## Mg2InTe4Ir3O8 [P1], temp. 300 K
ML-r²SCAN results
percentage of lattice thermal conductivity from wave-like tunnelling: 5